Li3Sn3Te6SeO [P21/m] was studied in ML-r2SCAN+rVV10, where its estimated electronic band gap equals 0.00 eV. Within ML-r2SCAN+rVV10, Zn2S3 [P21] is found to have an effective mass of electrons of 0.56 m0.